At the ML-r²SCAN+rVV10 level, Cr1 Mn1 Ru1 S5 (space group P4mm) shows an energy advantage of parallel spin alignment over the best alternative arrangement of -28 meV per magnetic atom.